Estimates, from a fitted model

Each compound, then its ML-estimated energy gap [eV]
Sn0.23Ca0.77Se = 1.82
Al1.9Fe0.1Ag2Bi2S3Cl8 = 1.96
Al0.89In0.11N = 4.88
AsRuSe = 0.99
BiAl0.94Sc0.06O3 = 3.60
ScAsS2O8 = 5.27
Cd0.4Mg0.6Se = 3.01
Sn0.94Co0.06O2 = 3.65
Ba2CaGe2O7 = 5.16
Ga5.187Cu1.222Se6.0728O1.5182 = 1.80
NaLaSe1.9S0.1 = 2.88
AsH7C4Te0.04S1.96O2 = 2.67
PtCBr1.2Cl0.8O = 2.21
V3BiTe3O10F4 = 2.22
Ce2S2.6Te0.4 = 1.77
HCl3O5 = 4.00